Values estimated by a neural network.

- P-3m1 SnS2(0001) on I4/mmm Sr4As2O(001), fit 2: ML-r2SCAN+rVV10 (remark: this method failed a lab check) work of separation 0.62 J/m²
- ordered Ga$_{0.5}$Al$_{0.5}$Sb(11$\bar{2}$0) surface [R3m, rhombohedral], from the bulk band edges: ML-hybrid DFT (HSE06) ionization energy 4.98 eV
- C$_{4}$H$_{8}$Br$_{4}$STe [P$\bar{1}$, triclinic]: ML-r2SCAN+rVV10 mean electron mass 1.54 m_e
- Mg5ZnS6 [P31m], (11-20) surface: ML-DFT (r2SCAN) surface energy 0.60 J/m2